ML-r²SCAN predicts that a neutral vacancy on the oxygen sublattice (V_O) in pyrochlore Sc2Ge2O7 (O-rich regime) has a defect formation enthalpy ΔHf of 4.93 eV.

ML-r²SCAN gives a neutral vacancy on the germanium sublattice (V_Ge) in Co5 Ge4 Y2 (space group No. 38) (Ge-rich regime) a defect formation enthalpy ΔHf of 2.20 eV.

ML-r²SCAN+rVV10 predicts that a neutral vacancy on the indium sublattice (V_In) in Co5 Ga21 In3 Sb29 Ta4 (space group No. 2) (In-rich regime) has a defect formation enthalpy ΔHf of 1.11 eV.

ML-r²SCAN predicts that a neutral vacancy on the hydrogen sublattice (V_H) in H4 Hf3 Ni1 O6 (space group No. 12) (H-rich regime) has a defect formation enthalpy ΔHf of 0.34 eV.